Machine-learning estimates, not calculations

{"compound": "I41/amd Mo2N(001) on R-3m Sb2Te3(0001)", "method": "estimated r2SCAN+rVV10", "remark": "this method failed a lab check: work of separation", "work of separation [J/m²]": 1.64}
{"compound": "I4/mcm Mo2B(001) on Pm-3m Ti3AlN(100)", "method": "estimated r2SCAN+rVV10", "work of separation [J/m²]": 3.89}
{"compound": "fcc Al(100)/hexagonal ZrB2(11-20) interface", "method": "estimated r2SCAN+rVV10", "work of separation [J/m²]": 3.21}
{"compound": "Cmcm Nb2B3(010) on P21/c Pt5Se4(001)", "method": "estimated r2SCAN+rVV10", "work of separation [J/m²]": 3}